Learned estimates of DFT results for materials that may not exist (not simulated directly):

Q: What does ML-DFT-r2SCAN give for Nb$_4$SiC$_2$ [Cmcm]?
A: The interband part of Im ε(ω) at a photon energy of 2 eV is 23.7.